# Properties predicted by machine learning for materials that may not exist (not first-principles results)

The (0001) face of Ni1 Se3 Y4 (R-3m) was studied in ML-DFT-r2SCAN, where its electron work function equals 4.00 eV.

Within ML-r²SCAN+rVV10 with HSE06 band edges, Hf-terminated SrHfO3(010) covered by Pb(111) is found to have a Schottky barrier height for electrons of 2.46 eV.